A machine-learned model estimated all of the following values to approximate the stated functional; they are not calculations or measurements. Some random noise has been added.

System: one O atom in an interstitial position at an interface site in the WB/Si(110) stack (remark: an idealized interface); functional: surrogate DFT-r2SCAN; segregation energy per atom (most stable interface position minus a position inside the semiconductor): -0.4 eV.
Within the surrogate DFT-r2SCAN approximation, the interfacial segregation energy (energy at the preferred interface site, taking the semiconductor interior as zero) for the Na interstitial at the interface of TiNi2Ga (relaxed from COD 1522461) on Si(001) (remark: an idealized interface) takes the value -0.49 eV.
Surrogate DFT-r2SCAN energy of segregation (dopant at the optimal interface site minus dopant in the semiconductor) for one S atom in an interstitial position at the K/Si(111) interface (remark: an idealized interface): -5.21 eV.
The value we adopt for the surrogate DFT-r2SCAN segregation energy (dopant energy at the best interface site minus that inside the semiconductor) of the Pt interstitial at an interface site in the YPt3/Ge(110) stack (remark: an idealized interface) is -2.4 eV.
